# Estimates from a network trained on simulations (not calculations)

monoclinic Zn2CuO3 in Cc, monoclinic by ML-r2SCAN -> electronic contribution to the dielectric constant 5.61
tetragonal Sr4Sb2O in I4/mmm, tetragonal, missing oxygen atom (v_{O}) by ML-HSE06 (remark: further charges may be stable) -> (+1/0) level relative to the valence band maximum 1.30 eV
BaSr2Mg3As4 in Pbam, temperature: 300 by ML-r2SCAN -> isotopically pure average lattice thermal conductivity at room temperature (r2SCAN, BTE) 2.20 W/mK
monoclinic Zn2Ag8Cu in C2/m, monoclinic by ML-r2SCAN -> Drude plasma frequency 7.98 eV
hexagonal VTa3Se6 in P6322, hexagonal by ML-HSE06 -> predicted bandgap energy 0.05 eV
tetragonal AuPd2Ba5 in I4/mcm, tetragonal by ML-r2SCAN -> bulk modulus B 23.5 GPa
orthorhombic Zr2WO12P2 in Pbcn, orthorhombic, gold interstitial (Au_{i}) by ML-r2SCAN with HSE06 band edges (remark: further charges may be stable) -> (+1/0) level relative to the valence band maximum 3.75 eV
a-La0.56Si0.24Hf0.2O1.72 by ML-r2SCAN (remark: a learned potential made the glass) -> static relative permittivity ε_r 18.7
Mn2Au (110)/perovskite calcium stannate (100) by ML-r2SCAN+rVV10 (remark: this method failed a lab check) -> separation work 2.04 J m⁻²
orthorhombic RuCs2Cl2F4 in Fmmm, orthorhombic by ML-r2SCAN+rVV10 -> m_e* 32 m₀
NiAl8Ge in P4/mmm, (113) surface by ML-r2SCAN -> specific surface energy 0.92 J m⁻²
rhombohedral GaFeAl2O6 in R3, rhombohedral by ML-r2SCAN+U (remark: without LO-TO splitting) -> ω_max(Γ) 731 cm⁻¹
orthorhombic SnMnZn2O6 in Cmm2, orthorhombic by ML-r2SCAN+U+rVV10 and HSE06 -> static relative permittivity 15.8
NaNd2OsO6 in P21/c by ML-HSE06 -> electronic contribution to the dielectric constant 4.40
Sr(111) on NaF(110) (rock salt structure) by ML-r2SCAN+rVV10 (remark: this method failed a lab check) -> ideal work of separation (W_sep) 0.62 J m⁻²
monoclinic Hf3P4O14 in P21/c, monoclinic, (11-1) surface plane, from the bulk band edges by ML-r2SCAN -> valence band maximum below the vacuum level 7.06 eV
rhombohedral Be2SeS in R3m, rhombohedral, substitutional lithium impurity at the beryllium site (Li_{Be}) by ML-r2SCAN with HSE06 band edges (remark: further charges may be stable) -> (0/−1) level relative to the valence band maximum 0.51 eV
a-SiO2-Sc2O3-MgO (22 mol% Sc2O3 and 22 mol% MgO, balance SiO2) by ML-r2SCAN (remark: a learned potential made the glass) -> predicted band gap including tail states 4.29 eV
manganese sulfide (100)/cadmium diarsenide (100), coincidence cell 2 by ML-r2SCAN+rVV10 (remark: this method failed a lab check) -> separation work 0.52 J m⁻²
palladium (001)/sodium tantalate (010) interface by ML-r2SCAN+rVV10 with HSE06 band edges -> E_c − E_F at the interface 0.94 eV
amorphous Ni52Si21Ti19Hf8 oxide by ML-r2SCAN+rVV10 (remark: a learned potential made the glass) -> mass density (ρ) 4.81 g cm⁻³
monoclinic Mg2MnP2O8 in P21/c, monoclinic by ML-r2SCAN+U and HSE06 -> static relative permittivity 5.98
a-Se0.43Ge0.4Si0.17 by ML-r2SCAN+D3 (remark: a learned potential made the glass) -> predicted E_g (without band tails) 1.42 eV
triclinic Cu3V2ScSr3O12 in P1, triclinic by ML-r2SCAN -> bulk modulus B 109 GPa